ML-r²SCAN+rVV10 predicts that amorphous 80.2In2O3–19.8SiO2 (mol%) (remark: a learned potential made the glass) has an energy of formation of -1.9 eV per atom.
ML-r²SCAN+rVV10 with HSE06 band edges predicts that a film of La2O2Se(0001) (P-3m1) on AlN(10-10) (P6_3mc) has a valence band offset of La2O2Se with respect to AlN of 0.7 eV.
ML-r2SCAN predicts that Zr3Ni4Bi2Sb2 [I-42m] (at 300 K) has an isotopically pure lattice thermal conductivity of 7 W/m·K.
ML-r²SCAN with HSE06 band edges gives N_{O} in CaSr3O4 [Cmmm, #65] (remark: further charges may be stable) an E(0/1−) - E_VBM of 2.5 eV.
ML-r²SCAN with HSE06 band edges predicts that O_{i} in SrSc2Se4O12 [P-1, #2] (in the growth environment that most promotes this defect) (remark: further charges may be stable) has a defect formation energy at mid-gap of 1.2 eV.
ML-r2SCAN gives Sr2CdS3 [Cc, #9] an electronic dielectric constant of 4.5.
ML-r2SCAN predicts that NiCr3Si4 [R3, #146] has an electrical resistivity at 300 K of 91 uOhm cm.
ML-r2SCAN predicts that CsRb2Na(TeO3)2 [P321] has an effective hole mass of 5 m0.
ML-r²SCAN+rVV10 predicts that a-Al0.4Ga0.27Ba0.27La0.06O0.654N0.474 (remark: a learned potential made the glass) has a mass per unit volume of 4.7 g/cm³.
an ML model of the study of adsorption in HSE06 (starting from r²SCAN's structures) predicts that the (10-10) facet of TlDy2N [P6_3/mmc, #194] has a ΔE_N* (HSE06) of -0.7 eV.
ML-r2SCAN gives the (5-3-22) facet of TlCd6Ni12 [R-3, #148] a specific surface energy of 1.2 J m⁻².
ML-r2SCAN predicts that IrNi5Sr4P6 [Immm, #71] has a heat of formation of -0.9 eV per atom.
ML-r2SCAN predicts that the (0001) surface of PdTa2Cr3 [P-3m1] has a specific surface energy of 2.0 J m⁻².
ML-HSE06 predicts that S4H8N2O5 [Pnma, #62] has an estimated energy gap of 5.7 eV.
ML-r2SCAN predicts that crystalline V3ScN4 on amorphous HfO2 (remark: a learned potential made the glass; this method failed a lab check) has an effective gate work function φm,eff of 3.9 eV.
ML-r²SCAN+rVV10 with HSE06 band edges gives a film of BiInO3(100) (Pna2_1) on K2Te(110) (Fm-3m), lattice match 2 a valence band offset of BiInO3 with respect to K2Te of -1.0 eV.
ML-r²SCAN+rVV10 gives Bi4Sn2In3Zn4As3 [P-4m2, #115] an estimated energy gap of 0.0 eV.
ML-r2SCAN gives CdMgO2 [R3m, #160] (T/K = 300) an isotopically pure lattice thermal conductivity of 22 W/m·K.
ML-r2SCAN predicts that the (100) facet of Pt4Au2TaTi2 [P2_1/m, #11] has a work function φ of 4.8 eV.
ML-r²SCAN, quasi-harmonic to first order predicts that Al2Ba2Si3 [C2/m, #12] has a mean linear thermal expansion coefficient at 300 K from r2SCAN of 12 ×10⁻⁶ K⁻¹.
ML-HSE06 predicts that Co2BPSe6 [P21/c] has an estimated energy gap of 1.6 eV.
ML-r²SCAN+rVV10 gives Pt9BiK6CsSe14 [Cmce, #64] (remark: without LO-TO splitting) a highest phonon wavenumber at q = 0 (without LO–TO splitting) of 252 cm^-1.
ML-r²SCAN+rVV10 predicts that amorphous P61Ga24In10Sn5 oxide (remark: a learned potential made the glass) has an elastic modulus of 59 GPa.
ML-r²SCAN+rVV10 gives double-layer LuBiS3 (remark: this method failed a lab check) a work of adhesion (Wad) of 0.30 J m⁻².
ML-HSE06+SOC gives the Mg0.375Zn0.625S–Mg0.3125Zn0.6875Se heterointerface, strained to ZnSe0.9375Te0.0625 (110) (remark: this method failed a lab check) a valence band offset of Zn0.625Mg0.375S with respect to Zn0.6875Mg0.3125Se of -0.6 eV.
ML-r2SCAN predicts that amorphous 49.6Al2O3–18.5Y2O3–31.9SiO2 (mol%) (remark: a learned potential made the glass) has an estimated band gap including tail states of 4.4 eV.
ML-r2SCAN predicts that amorphous SiO2/HfO2 with an oxide layer of 75% Ge and 25% Ga (remark: a learned potential made the glass; this method failed a lab check; the HfO2 is largely crystalline) has a threshold-voltage change (ΔVTH) of -0.01 V.
ML-r2SCAN gives the (11-1) surface of KPrMo2O8 [C2/c] a specific surface energy of 0.5 J m⁻².
ML-HSE06 gives TiHfCa2Si2O10 [P-1, #2] an estimated energy gap of 5.0 eV.
ML-r2SCAN gives the (100) facet of PbBiF7 [P2_1, #4] an ionization potential of 9.4 eV.
ML-r²SCAN+rVV10 gives BaAs2S2O4 [R3, #146] an estimated energy gap of 3.1 eV.
ML-PBEsol gives AuAl2Sc2Eu [Pmmm, #47] a modulus of elasticity in shear of 38 GPa.